ML estimates for known or invented materials (not simulated directly):

According to ML-r2SCAN, amorphous Si56Sc44 oxynitride with 6% N (remark: a learned potential made the glass) has a predicted Eg including tail states of 3.8 eV.

According to ML-r²SCAN+rVV10, the Ba–Sb antisite pair in monoclinic Ba₂SbFeSe₅ (Cm, monoclinic) (charge: 0) has an energy cost of swapping two nearby atoms of 1.0 eV.

At the ML-HSE06 on a learned potential's paths level, diffusion of interstitial Te in orthorhombic HfTeSe₄ (Cmc2₁, orthorhombic) (ion charge: 2, path: the easiest) shows a migration energy ΔEm of 0.6 eV.

At the ML-PBEsol level, orthorhombic Sn₃Ni₂Y (Pnma, orthorhombic) shows a B0 of 99 GPa.

According to ML-r²SCAN+rVV10 with HSE06 band edges, F4̄3m BN (100) grown on P6̄2m SrAs (101̄0) has a VBO (film − the substrate) of -2.1 eV.

According to ML-r2SCAN, orthorhombic TiCu₂O₅ (Cmcm, orthorhombic) (remark: without LO-TO splitting) has an ω_max(Γ) of 806 1/cm.

According to ML-r2SCAN, Sc6SnRh (Cmm2) has a predicted E_gap of 0.0 eV.

At the ML-r²SCAN+U and HSE06 level, orthorhombic Fe₂InYO₆ (P2₁2₁2₁, orthorhombic) shows an εs of 22.

According to ML-r2SCAN, arsenic-selenium glass (18 at.% As and 82 at.% Se) (remark: a learned potential made the glass) has an ε(0) of 9.

At the ML-r²SCAN+rVV10 level, I4₁/amd BaCu₂O₂ (101) grown on Pnma Sr₃SiO (010) (remark: this method failed a lab check) shows a work of separation per unit area of 1.5 J m⁻².

At the ML-r2SCAN level, the ZrN/InGaAs₂ (110) metal-semiconductor junction shows an interface energy of 1.5 J m⁻².

According to ML-r²SCAN with HSE06 band edges, the CrPt₃/AlN (0001) metal-semiconductor junction (remark: this method failed a lab check) has an Ec − EF at the interface of 3.4 eV.